Machine-learning estimates, not calculations

According to ML-estimated r2SCAN+rVV10, an orthorhombic Ta₃N₅ (001)/rhombohedral RbErO₂ (0001) stack has an ideal work of separation (W_sep) of 0.47 J m-2.